# Output of a DFT surrogate for materials that may not exist (not simulated directly)

an ML model of the study of adsorption in HSE06+D4 (starting from r2SCAN's structures) gives the (001) face of Ba1 Ca1 Cu2 Ga6 Ni1 (space group #6) a H adsorption energy (HSE06+D4) of -0.29 eV.
ML-r2SCAN+rVV10 gives amorphous Si0.56Ba0.44OxNy (N/(N+O) = 0.48) (remark: a learned potential made the glass) an E-modulus of 71 GPa.
ML-r²SCAN gives a solid solution of sodium in silver at a temperature of 800 K a GB segregation free energy of -0.24 eV.
ML-HSE gives Ag2 Ca2 Ge2 Se2 Sr1 Te4 (space group #166) an estimated Eg of 1.50 eV.
ML-r2SCANh predicts that C3 In3 Sc1 (space group #194) has a formation enthalpy of 0.08 eV/atom.
ML-r²SCAN gives amorphous Si0.78Ca0.22OxNy (N/(N+O) = 0.32) (remark: a learned potential made the glass) a static relative permittivity of 7.6.
ML-r²SCAN predicts that GdY (space group Cmcm) has a bulk modulus of 37.9 GPa.
ML-r2SCAN+rVV10 predicts that amorphous Hf0.74Zr0.26OxNy (N/(N+O) = 0.06) (remark: a learned potential made the glass) has an E_form of -3.58 eV/atom.
ML-r²SCAN predicts that the a-ZrO2/Ta3Sc interface (remark: a learned potential made the glass; this method failed a lab check) has an eWF of 3.70 eV.
ML-r2SCAN+rVV10 with HSE06 band edges gives Cmc21 Ca3Ti2O7(100) on Fdd2 Sr3As4(110) a band offset VBM(Ca3Ti2O7) − VBM(Sr3As4) of -2.56 eV.
ML-r²SCAN predicts that amorphous B0.6Ga0.34Zn0.06O1.47 (remark: a learned potential made the glass) has a static relative permittivity of 6.47.
ML-r2SCAN+rVV10 gives rhombohedral Bi2Se3(0001) deposited on cubic InP(110), coincidence cell 2 (remark: this method failed a lab check) a work of separation W_sep of 0.29 J/m^2.
ML-r2SCAN+rVV10 predicts that Ta2MoS6 (2L) (remark: this method failed a lab check) has an ideal work of separation of 0.368 J/m^2.
ML-GW (G0W0 from r2SCAN) gives Cs1 Mg1 O4 V1 (space group #62) an estimated Eg of 6.80 eV.
ML-r²SCAN gives the (010) face of Ga1 O9 P3 (space group #14) (from the bulk band edges) an ionisation energy of 9.68 eV.
ML-r2SCAN+rVV10 with HSE06 band edges predicts that the tetragonal Ba3In2O6(001)/monoclinic ScTaO4(010) interface has a band offset VBM(Ba3In2O6) − VBM(ScTaO4) of 0.98 eV.
ML-r²SCAN gives Sr2AgIn (space group P21/m) a bulk modulus of 27.9 GPa.
ML-r2SCAN+rVV10 gives amorphous Hf0.62Sr0.38O1.62 (remark: a learned potential made the glass) an E-modulus of 97 GPa.
ML-HSE predicts that the (11-20) face of Ga6 Mg3 Mn2 S16 Zn2 (space group #143) (from the bulk band edges) has an ionisation energy of 6.69 eV.
ML-HSE predicts that O6 Pb1 Sr1 Ta1 Y1 (space group #86) has an electronic dielectric constant of 4.61.
ML-r²SCAN gives Ir1 La4 Mg1 (space group #216) an estimated Eg of 0.00 eV.
ML-r2SCAN+rVV10 predicts that α-Al(111) deposited on orthorhombic Ba2PdF6(100) (remark: this method failed a lab check) has a work of separation W_sep of 1.19 J/m^2.
ML-HSE06 + spin-orbit coupling predicts that AlAs0.1875Sb0.8125/Hg0.4375Zn0.5625Se0.125Te0.875 on CdSe(001) (remark: this method failed a lab check) has a band offset VBM(AlAs0.1875Sb0.8125) − VBM(Hg0.4375Zn0.5625Se0.125Te0.875) of -0.04 eV.
ML-r²SCAN predicts that the (001) face of Ni5 Te1 (space group #12) has a S adsorption energy (r2SCAN) of -0.14 eV.